Machine-learning estimates, not calculations

We ran estimated HSE06 on one Ti atom in place of a host Be atom adjacent to substitutional Li on the Be site in wurtzite BeO and found that its binding energy (positive if they attract) (Li_Be(-1) + Ti_Be(+2) → Li_Be–Ti_Be(+1)) is 1.36 eV.

We ran ML-predicted HSE06 on the first-neighbour pair formed by In occupying one Hf site and the Hf monovacancy in HfO2 (Pca21) and found that its energy lowering upon pairing, In_Hf(0) + v_Hf(0) → In_Hf–v_Hf(0) is 0.81 eV.

When C at an interstitial site directly beside substitutional P on the O site in alpha-SnO (P4/nmm) is calculated with surrogate HSE06, the binding energy at E_F = the conduction band's bottom is 0.91 eV.

We ran ML-predicted HSE06 on Na on Hf's site next to interstitial Fe in Hf0.5Zr0.5O2 in hafnia's polar orthorhombic form, with Hf and Zr in alternate (001) planes and found that its binding energy evaluated at mid-gap is 1.58 eV.

When an interstitial vanadium atom next to a Te substitutional on C in 4H-SiC (P63mc, No. 186) is calculated with ML-estimated HSE06, the Eb (Te_C^•• + vanadium_i^•• -> (Te_C-vanadium_i)^••••, positive = bound) is -1.29 eV.

We ran ML-predicted HSE06 on Fe substituting for Al paired with an Y atom occupying an Al site in wurtzite AlN (P63mc) and found that its pair binding energy (Fe_Al(0) + Y_Al(0) → Fe_Al–Y_Al(0)) is 0.09 eV.

We ran ML-HSE06 on the nearest-neighbour pair of the Ca_Si substitutional defect and the Si vacancy in β-Si3N4 (P63/m) and found that its binding energy of the pair in charge state -1 is 2.76 eV.

We ran ML-predicted HSE06 on a N_O substitution beside aluminum replacing a silicon atom in alpha-quartz SiO2 (P3221) and found that its binding energy (positive if they attract) (between neutral defects) is 1.55 eV.

We ran estimated HSE06 on the Na interstitial in the first coordination shell of a single Ge vacancy in zinc-blende SiGe (an ordered alloy) and found that its binding energy of the pair in charge state 0 is 1.03 eV.

We ran ML-estimated HSE06 on substitutional Ti on the Si site and the Pd-on-Si substitution on neighbouring sites in diamond cubic Si (Fd-3m) and found that its complex binding energy with E_F at the valence band's top is 0.5 eV.

When Sc on Zr's site next to Si on O's site in monoclinic ZrO2 is calculated with ML-HSE06, the binding energy for Sc_Zr(-1) + Si_O(0) → Sc_Zr–Si_O(-1) is 0.34 eV.

When Mg on Hf's site next to S on O's site in hafnon, HfSiO4 is calculated with surrogate HSE06, the pair binding energy for a Fermi level at the valence band's top is 3.38 eV.